Properties predicted by machine learning (not first-principles results).

Calculations on the (33-1) face of strontium aluminum zinc arsenide Sr$_{3}$AlZn$_{6}$As$_{7}$ (Cc, monoclinic) with ML-r2SCAN+rVV10 yield a valence band maximum below the vacuum level of 4.14 eV.
Calculations on amorphous Ge$_{36}$Si$_{8}$Te$_{34}$Se$_{22}$ (at.%) with ML-r2SCAN+D3 (remark: a learned potential made the glass) yield a ΔE$_{f}$ of -0.04 eV per atom.
With ML-r2SCAN+rVV10, we obtain for the potassium lanthanum tungsten oxide KLaW$_{2}$O$_{8}$ (C2/m, monoclinic) an effective mass of holes of 4.1 m_0.
With ML-HSE06 + SOC, we obtain for Si0.53125Ge0.46875/Ge on Si0.375Ge0.625(001) (remark: this method failed a lab check) a conduction band offset ΔE$_{c}$ (positive if lower in Si$_{0.53125}$Ge$_{0.46875}$) of 0.31 eV.
With ML-r2SCAN, we obtain for V$_{2}$Au intermetallic (P4/nmm, tetragonal) a bulk modulus of 149 GPa.
With ML-r2SCAN, we obtain for the palladium strontium oxide PdSrO$_{3}$ (P6$_{3}$/mmc, hexagonal) a static dielectric constant κ of 18.1.
Calculations on amorphous (SiO$_{2}$)$_{0.705}$(Al$_{2}$O$_{3}$)$_{0.136}$(TiO$_{2}$)$_{0.159}$ with ML-r2SCAN (remark: a learned potential made the glass) yield a predicted E$_{g}$ (with band tails) of 3.17 eV.
Calculations on a single titanium impurity atom in Ru (Fm-3m, cubic) with ML-r2SCAN yield an E$_{sol}$ relative to the pure solute element of -1.47 eV.
Calculations on amorphous Si68Na16Al16 oxide with ML-r2SCAN with HSE06's shift (remark: a learned potential made the glass; this method failed a lab check) yield a predicted E$_{g}$ (Tauc) of 6.67 eV.
With ML-r2SCAN+rVV10, we obtain for amorphous (Sc$_{2}$O$_{3}$)$_{0.399}$(ZrO$_{2}$)$_{0.601}$ (remark: a learned potential made the glass) an energy of formation of -3.73 eV per atom.
With ML-r2SCAN and r2SCAN+rVV10, we obtain for K3Sb (Fm-3m) a static dielectric constant κ of 15.1.
With ML-HSE06, we obtain for AsCuSSn (R3m, rhombohedral) an electronic contribution to the dielectric constant of 11.2.
With ML-r2SCAN, we obtain for amorphous (Al$_{2}$O$_{3}$)$_{0.475}$(SiO$_{2}$)$_{0.361}$(La$_{2}$O$_{3}$)$_{0.164}$ (remark: a learned potential made the glass) a ΔE$_{f}$ of -3.23 eV per atom.
With ML-r2SCAN+U, we obtain for CdFeGa$_{3}$Nd$_{2}$O$_{10}$ (R3, rhombohedral) (remark: without LO-TO splitting) a top zone-centre optical mode of 711 cm^-1.
Calculations on the Rh$_{3}$Te$_{2}$/ZnO(0001) metal-semiconductor junction with ML-r2SCAN yield an interfacial energy σ of 1.19 J/m2.
Calculations on CO$_{6}$TeZn (P321, trigonal) (temperature: 300) with ML-r2SCAN yield a lattice contribution to the thermal conductivity at 300 K (directional average, single isotope per element, r2SCAN + BTE) of 3.9 W m⁻¹ K⁻¹.
Calculations on Bi$_{2}$S$_{6}$Te (Pbcm, orthorhombic) with ML-r2SCAN+U yield a CBM effective mass of 0.43 m_0.
Calculations on the rubidium neodymium terbium telluride Rb$_{2}$NdTbTe$_{4}$ (Pmma, orthorhombic) with ML-r2SCAN yield a ΔE$_{f}$ of -1.67 eV per atom.
With ML-r2SCAN+rVV10 with HSE06 band edges, we obtain for BeO(11−20) (wurtzite type) with an Ag(111) overlayer an electron barrier height of 4.98 eV.
With ML-r2SCAN with HSE06 band edges, we obtain for a native lithium interstitial (Li$_\text{i}$) in Li$_{2}$O$_{9}$P$_{3}$Rb (P-1, triclinic) (defect formation energy minimized over growth conditions) (remark: further charges may be stable) a formation energy with the Fermi level at midgap of 0.64 eV.
Calculations on the PbZrO$_{3}$/LaInO$_{3}$ interface, (001) orientation, at the in-plane lattice constant of SrSnO$_{3}$ with an ML model of a dielectric-dependent hybrid + SOC (remark: this method failed a lab check) yield a valence band offset ΔE$_{v}$ (positive if lower in LaInO$_{3}$) of 0.72 eV.
Calculations on HfS$_{2}$SeSr (Pnma, orthorhombic) with ML-r2SCANh yield an electronic contribution to the dielectric constant of 7.01.
With ML-r2SCAN, we obtain for the (110) face of AlGePt$_{2}$ (F-43m, cubic) a γ$_{surf}$ of 0.88 J/m2.
With ML-r2SCAN+U, we obtain for the cesium rubidium nickel fluoride Cs$_{2}$Rb$_{2}$Ni$_{3}$F$_{10}$ (P1, triclinic) (remark: without LO-TO splitting) a top zone-centre optical mode of 476 cm^-1.